README: all listed values are machine-learned estimates of what the stated method would give and should not be cited as calculations or measurements. Some random noise has been added.

For a pair made of a molybdenum substitutional on hafnium and a hafnium vacancy in hafnia (HfO$_2$) (Pca2$_1$, orthorhombic), the pairing energy (neutral pair from neutral constituents, energy cost of separating the pair) expected from ML-hybrid DFT (HSE06) is about 2.6 eV.
ML-hybrid DFT (HSE06) | Pt on Ga's site next to Si on Ga's site in wurtzite GaN (P63mc) | complex binding energy (neutral pair from neutral constituents, energy released on pairing) | 0.8 eV
As for a Sb–Cu defect pair (Sb_Zn–Cu_i) in zincblende zinc(II) selenide, the Eb (positive if bound) for neutral defects with ML-hybrid DFT (HSE06) comes out at 0.51 eV.
In the case of F on O's site next to interstitial Ti in HfSiO4 (I41/amd), the complex binding energy for neutral pair from neutral constituents (energy released on pairing) from ML-hybrid DFT (HSE06) is -0.8 eV.
The short answer is that the ML-hybrid DFT (HSE06) association energy (energy cost of separating the pair) for neutral defects for palladium at an interstitial site adjacent to sodium at an interstitial site in ceria (CeO2) (#225) is 1.4 eV.
Q: What is the ML-hybrid DFT (HSE06) E_bind (neutral pair from neutral constituents, positive = bound) for S on O's site next to interstitial Cu in β-Ga2O3 (C2/m)? A: -0.4 eV.
Our ML-hybrid DFT (HSE06) estimate of the binding energy Eb (neutral pair from neutral constituents, isolated defects minus complex) for the Ti-Sc pair (Tiᵢ–Scᵢ) in HfZrO₄ (Pc, ordered alloy) is about -0.4 eV.
